Rough figures, taken from calculations and perturbed at random

Task: estimate the approximate DFT-HSE06 result for Si on Al's site next to a vacancy of O in θ-Al2O3 in C2/m.
Answer: E_bind (neutral defects, positive means attraction) 1.38 eV